## Pd5Cd [Cmmm], Cd–Pd antisite pair, charge: 0
ML-DFT-r2SCAN results
energy to exchange two nearby atoms: 0.14 eV

## amorphous 68GeO2-23SiO2-9MgO (mol%)
ML-r²SCAN+rVV10 results
remark: a learned potential made the glass
formation energy: -2.09 eV/atom

## Pt3NiRh2In3 [P-62m]
ML-DFT-r2SCAN results
plasma frequency: 3.69 eV

## Na2PtC2 [P-3m1]
ML-DFT-HSE06 results
predicted band gap: 0.84 eV

## TlFe2S2 [I4/mmm], migration of the thallium vacancy, ion charge: 3, path: the easiest
ML-HSE06 on a learned potential's paths results
migration barrier: 0.59 eV

## YOF [P21/c], interstitial hydrogen atom (H(i)), growth conditions giving the lowest defect formation energy
ML-r²SCAN with HSE06 band edges results
remark: further charges may be stable
formation energy with Fermi level in mid gap: 1.52 eV

## K3ThF7 [Cm]
ML-DFT-r2SCAN results
electron effective mass: 0.64 electron masses

## Ba3SnP3 [P21/c]
ML-r²SCAN+rVV10 results
hole mass: 0.66 m_e

## Se3Al5 [I4/mmm], neutral selenium vacancy (V(Se)), under selenium-rich conditions
ML-DFT-r2SCAN results
formation energy: 2.46 eV

## Rh2O3(II)-type Ga2O3, chlorine-for-oxygen substitution (Cl(O))
ML-r²SCAN with HSE06 band edges results
remark: further charges may be stable
transition level above valence band (+1/0): 4.32 eV

## BaZnSb [F-43m], (100) surface plane
ML-DFT-PBEsol results
surface energy: 0.33 J/m²

## Na(110) on SiO2(0001) (quartz structure)
ML-r²SCAN+rVV10 with HSE06 band edges results
electron barrier: 0.83 eV

## indium phosphide (110) contacted by ZrPt3
ML-DFT-r2SCAN results
interface energy: 0.81 J/m²

## CsY(SO4)2 [P-3]
ML-DFT-r2SCAN results
electron effective mass: 1.99 electron masses

## BaW4Al2B4 [I-42m]
ML-DFT-r2SCAN results
plasma frequency: 2.44 eV

## AgAsO2 [C2]
ML-DFT-r2SCAN results
bulk modulus: 34.4 GPa